Machine-learning estimates, not calculations

Compound & Method & Remark & Interface separation energy [J/m²] \\
\hline
hexagonal cobalt(0001) deposited on orthorhombic BaAu$_{2}$P$_{4}$(001) & ML-predicted r2SCAN+rVV10 & this method failed a lab check: work of separation & 2.77 \\
cubic palladium(111) deposited on cubic Ir$_{3}$Ge$_{7}$(110) & ML-predicted r2SCAN+rVV10 & - & 3.51 \\